However they are worded, all statements below give machine-learned estimates of the named method's results, not calculations or measurements. Some random noise has been added.

For the O_i defect paired with a single Na atom replacing Be at nearest-neighbour distance in wurtzite BeO (remark: all defects neutral), the binding energy at the estimated HSE06 level of theory is 0.7 eV.
The estimated HSE06 total binding energy (energy released on assembling the neutral cluster from isolated neutral defects) for a vacant site bordered by two Zn and one S in substitutional positions in Si is about 6.5 eV.
For one Zr atom in an interstitial position at the interface of Si(001) with an overlayer of Y3Au2 (relaxed from COD 2018283) (remark: an idealized interface), we find the estimated r2SCAN interface segregation energy to be -3.0 eV.
Modelling an extra Al atom between lattice sites where Ag3Sb (relaxed from COD 1510041) meets Si(111) (remark: an idealized interface) with estimated r2SCAN, one finds that the bulk-to-interface transfer energy (dopant energy at the best interface site minus that in the semiconductor) is -2.7 eV.
Estimated HSE06 pair binding energy (neutral charge states, negative if unbound) for the N_Te substitutional defect and interstitial Na in adjacent positions in the ZnTe (F-43m) lattice: 1.97 eV.
The estimated HSE06 number for the neutral-pair binding energy of interstitial S with Zr substituting for Ge as its nearest neighbour in rutile GeO2 is 1.2 eV.
Estimated r2SCAN puts the relaxed film-substrate work of separation for Cu(111) deposited over C at 9.8 atoms per nm² on V2O5(001) (shcherbinaite structure) (remark: not checked against measurements) at 0.4 J/m2.
Going by estimated r2SCAN+rVV10, the relaxed work of separation for the interface between Mo(110) and rock salt-type ZrN(110) containing a sheet density of 2.3e14 C atoms per cm² (remark: this method has passed no lab check, and failed one on pairs that react) should be 3.4 J/m².
Method: estimated r2SCAN; property: work of separation after relaxation; structure: Fe(110) on Pd-ended delafossite-type PdCoO2(0001) with P at 11.7 atoms per nm² where the two meet (remark: not checked against measurements); value: 4.1 J/m².
Q: What is the estimated HSE06 incremental binding energy (separate cluster and interstitial minus the combined complex, all neutral) for an extra Ta atom between lattice sites bound to the N4V complex in Si (Fd-3m)? A: about 0.8 eV.
Applied to NiAl(110) on TiB(101) (FeB structure) with 5.8e14 H atoms per square centimetre trapped beneath the film (remark: this method has passed no lab check, and failed one on pairs that react), estimated r2SCAN+rVV10 gives the relaxed separation work as 1.79 J/m2.
